Estimated by a model fitted to DFT

compound & space group & system & theory & result \\
\hline
wurtzite GaN & - & interstitial Cr atoms carrying total charge +1 & ML-predicted HSE06 & migration barrier 1.46 eV \\
LaAlO3 & - & mobile interstitial In with charge +3, rhombohedral & estimated r2SCAN & migration barrier 1.25 eV \\
Ru & P63/mmc & K hopping via vacancies, hcp, on Ru's site, paired with a vacancy of Ru & surrogate r2SCAN & activation energy for migration 2.53 eV \\
orthorhombic YF3 & - & Br_F-V_F pair in the -1 charge state & surrogate r2SCAN & migration barrier 2.21 eV \\
monoclinic ZrO2 & - & Ta_int with charge +4 & ML-predicted r2SCAN & rate-limiting migration barrier 2.3 eV \\
cuprite Cu2O & - & interstitial Co, q = +1 & ML-estimated HSE06 & migration barrier 0.69 eV \\
BeO & P63mc & substitutional Cl on the O sublattice diffusing with a O vacancy [+3], wurtzite & surrogate HSE06 & hopping barrier for long-range diffusion 2.8 eV \\
HfO2 & - & +1 state of As_O with a neighbouring V_O, polar orthorhombic & surrogate HSE06 & migration barrier 2.22 eV \\
LiTaO3 & - & Na on interstitial sites in charge state +1, rhombohedral & ML-estimated r2SCAN & activation energy for migration 1.46 eV \\
β-Ga2O3 & - & Si_i, q = +2 & surrogate r2SCAN & migration barrier 0.97 eV \\
SiC & P63mc & vacancy-assisted Y on Si sites (with V_Si) in charge state +3, 4H & ML-estimated HSE06 & migration energy 5.12 eV \\
Sc2O3 & Ia-3 & S migration by the interstitial mechanism, bixbyite, charge 0 & surrogate HSE06 & rate-limiting migration barrier 1.51 eV \\
Al2O3 & - & mobile interstitial Ag in the 0 charge state, corundum & estimated r2SCAN & long-range migration barrier 1.32 eV \\
NiSi2 & Fm-3m & Ti_Si–V_Si complex, fluorite-type & ML-estimated r2SCAN & diffusion barrier 1.84 eV \\
CaF2 & Fm-3m & As migration by the vacancy mechanism, fluorite-type, on F's site, paired with a vacancy of F, charge -1 & ML-estimated r2SCAN & rate-limiting migration barrier 2.05 eV \\
bixbyite Y2O3 & - & B interstitial in charge state +3 & estimated r2SCAN & activation energy for migration 2 eV \\
InGaAs2 & - & diffusing Mn interstitials, q = +1, ordered zinc-blende & ML-r2SCAN & migration barrier 0.39 eV \\
Y3Al5O12 & Ia-3d & calcium migration by the interstitial mechanism, garnet, charge +2 & ML-estimated HSE06 & activation energy for migration 0.8 eV \\
In2O3 & Ia-3 & +1 state of diffusing Ru interstitials, bixbyite & ML-r2SCAN & energy barrier for diffusion (excluding formation) 1.18 eV \\
ZnO & P63mc & vacancy-assisted As on O sites (with V_O) [-1], wurtzite & surrogate r2SCAN & migration enthalpy 2.81 eV \\
C & Fd-3m & Ga migration by the interstitial mechanism, diamond-cubic, charge 0 & ML-estimated r2SCAN & migration energy 3.11 eV \\
Si & - & interstitially diffusing Fe with charge +2, diamond-cubic & ML-estimated r2SCAN & migration energy 0.72 eV \\
ZnTe & F-43m & W(i) [+3], zinc-blende & estimated r2SCAN & migration enthalpy 1.38 eV \\
Ge & - & Cd(Ge) diffusing via V(Ge), q = -4, diamond-cubic & ML-HSE06 & diffusion barrier 1.54 eV \\
TaN & - & Cl_N-V_N pair, WC-type & ML-predicted r2SCAN & energy barrier for diffusion (excluding formation) 4.52 eV \\
GeO2 & P42/mnm & vanadium migration by the interstitial mechanism, rutile, charge +2 & ML-r²SCAN & migration barrier 1.18 eV \\
AlAs & F-43m & Ta substituting Al and migrating via a Al vacancy in charge state -1, zinc-blende & estimated HSE06 & energy barrier for diffusion (excluding formation) 2.09 eV \\
CdTe & F-43m & interstitial Cr diffusion, zinc-blende, charge +1 & surrogate HSE06 & migration enthalpy 0.4 eV \\
TiSi2 & Fddd & C_Si with a neighbouring V_Si, C54 & ML-r2SCAN & kinetic barrier to long-range diffusion 0.92 eV \\
Ir & - & Fe_Ir with a neighbouring V_Ir, fcc & ML-estimated r2SCAN & diffusion barrier 2.37 eV \\
SiGe & F-43m & B interstitial in the 0 charge state, ordered zinc-blende & ML-r2SCAN & diffusion barrier 0.74 eV \\
Si2N2O & - & W on interstitial sites, q = +1, orthorhombic & ML-estimated r2SCAN & migration energy 0.76 eV \\